Predictions of a model fitted to DFT for materials that may not exist (not first-principles results).

| Compound | Space group | Case | Theory | Remark | Result |
|---|---|---|---|---|---|
| Hf4NaN5 | R-3m, rhombohedral | - | ML-DFT (r2SCAN) | - | ΔE_f -1.7 eV atom⁻¹ |
| Ca2HfGa2P2N8 | I-42m | - | ML-DD-r²SCANH with spin-orbit coupling | - | predicted band gap 4.5 eV |
| I in Ir at 800 K | - | - | ML-DFT (r2SCAN) | - | segregation free energy at grain boundaries (ΔF_seg) -1.8 eV |
| Pd(111) coating on MgO(001) (rock salt structure) | - | - | ML-r²SCAN+rVV10 with HSE06 band edges | - | Schottky barrier Φ_n 4.1 eV |
| Tl2Zr2SiSe2S5 | Pnma, orthorhombic | - | ML-r²SCAN+rVV10 | - | modulus of elasticity in shear 16 GPa |
| HgCu2O4(110) surface | I4_1/amd, tetragonal | from the bulk band edges | ML-DFT (r2SCAN) | - | ionization potential 6.5 eV |
| Cu2Al2TeSe3 | C2 | Co on Cu's site | ML-hybrid DFT (HSE06) | further charges may be stable | (+/0) defect level above the top of the valence band 0.9 eV |
| amorphous Hf0.63Si0.33P0.04Ox | - | - | ML-r²SCAN+rVV10 | a learned potential made the glass | E 106 GPa |